Properties predicted by machine learning for materials that may not exist (not simulated directly).

orthorhombic Sn$_{5}$In$_{2}$Ni$_{2}$Nd$_{3}$(010) slab [Cmmm] by ML-r²SCAN → work function 4.06 eV
tetragonal Co$_{8}$V(001) slab [P4$_{3}$2$_{1}$2] by ML-r²SCAN → work function 4.43 eV
Ag3F [Pm-3m], (211) surface by ML-r²SCAN → work function 4.74 eV
Co3NiAl4 [P4/mmm], (112) surface by ML-GGA-PBEsol → work function 4.90 eV
tetragonal Pt$_{2}$K$_{4}$O(101) slab [I4/mmm] by ML-r²SCAN → work function 1.87 eV
orthorhombic CuAsTe(312) slab [Pnma] by ML-r2SCAN+rVV10 → work function 4.98 eV
ZrTi3N4 [Cmmm], (151) surface by ML-GGA-PBEsol → work function 2.65 eV
orthorhombic CoTc$_{2}$ScP$_{3}$(001) slab [Cmcm] by ML-r²SCAN → work function 3.98 eV
tetragonal Al$_{2}$Ag$_{9}$Ca(112) slab [I4$_{1}$/amd] by ML-r²SCAN → work function 4.00 eV
tetragonal ScZr$_{2}$Si$_{3}$B$_{3}$(001) slab [P4/mmm] by ML-r²SCAN → work function 4.80 eV
tetragonal PtPd$_{3}$Mn$_{4}$(001) slab [I4/mmm] by ML-r²SCAN → work function 4.16 eV
tetragonal V$_{4}$Sb(121) slab [I4/m] by ML-r²SCAN → work function 4.42 eV